Source of all values: a machine-learned model estimating the named method's output, not calculations or measurements. Some random noise has been added.

The surrogate DFT (r2SCAN) data give the relaxed separation work for Ni(001) on TiN(001) (rock salt structure) with 2.5e14 O atoms per square centimetre between them (remark: not checked against measurements) as about 1.5 J m⁻².
Our surrogate hybrid DFT (HSE06) estimate of the binding energy E$_b$ (positive = bound) for neutral defects for interstitial Ni next to interstitial Ta in zinc-blende SiGe (F-43m, an ordered alloy) is 0.91 eV.
Surrogate r2SCAN+rVV10 predicts the work of separation (relaxed separated slabs minus the joined interface, per unit area, with the impurity on its preferred side) for the Ir(111)/VN(001) (rock salt structure) stack with 4.3e14 atoms/cm² of C between the layers (remark: this method has passed no lab check, and failed one on pairs that react) to be about 1.89 J m⁻².
Here the binding energy (positive if they attract) (between neutral defects) for a H atom occupying a N lattice site next to a Pd atom occupying a B lattice site in c-BN is given by surrogate hybrid DFT (HSE06) as 5.9 eV.
We report the surrogate DFT (r2SCAN) dopant segregation energy for the Ag_i defect where Mg meets SiGe(001) (remark: an idealized interface) as -2.60 eV.
Within the surrogate r2SCAN+rVV10 approximation, the relaxed separation work (lower of the values for leaving the impurity on the film or on the substrate) for the CuAu(101)/Li$_3$PO$_4$(110) (lithiophosphate structure) interface with O at a coverage of 0.17 ML (remark: this method failed a lab check: a work of adhesion's change between two substrates) takes the value about 0.6 J m⁻².
Note that the surrogate r2SCAN+rVV10 relaxed adhesion energy (work per area to split the interface, minimized over which surface keeps the impurity) for a layer of Bi(0001) on a substrate of Sc-terminated ScB$_2$(0001) (aluminium diboride structure) with 6.3e14 Cr atoms per square centimetre sandwiched between them (remark: this method has passed no lab check, and failed one on pairs that react) is 2.25 J m⁻².
The surrogate DFT (r2SCAN) number for the bulk-to-interface segregation energy of Be substituting for Si at the Hf$_5$Si$_3$ (Mn5Si3 type)/SiGe(110) interface (remark: an idealized interface) is -1.4 eV.
For In on Cu's site next to Mg on Cu's site in Cu2O (Pn-3m), the surrogate hybrid DFT (HSE06) E_bind for neutral pair from neutral constituents (positive if bound) is 1.25 eV.
Estimated interfacial segregation energy (energy at the preferred interface site, taking the semiconductor interior as zero) for substitutional Te sitting between the Pb film and the Si(001) surface (remark: an idealized interface) (surrogate DFT (r2SCAN)): -2.5 eV.
For an interface holding a sheet density of 3.3e14 Mg atoms per cm² between W(110) and LaScO$_3$(100) (orthorhombic perovskite structure) (remark: this method failed a lab check: a work of adhesion's change between two substrates), the relaxed separation work (lower of the values for leaving the impurity on the film or on the substrate) expected from surrogate r2SCAN+rVV10 is about 1.2 J m⁻².
The interface segregation energy (lowest-energy interface site minus semiconductor bulk site) obtained with surrogate DFT (r2SCAN) for a single In atom replacing Si at the interface that Si(001) forms with Cr$_3$Si (A15) (remark: an idealized interface) is -1.16 eV.
We consider interstitial Nb next to interstitial Cr (Nb$_{\mathrm{i}}$–Cr$_{\mathrm{i}}$) in rhombohedral LaAlO$_3$, for which the surrogate hybrid DFT (HSE06) complex binding energy for neutral defects (isolated defects minus complex) is 3.0 eV.
Surrogate DFT (r2SCAN) predicts the segregation energy for an interface between ScGe and Si(110) containing a single Cl interstitial (remark: an idealized interface) to be about -3.4 eV.
Modelling Au on Ge(001) with S at an interstitial site at the interface (remark: an idealized interface) with surrogate DFT (r2SCAN), one finds that the best-site segregation energy (interface minus semiconductor interior) is -1.1 eV.
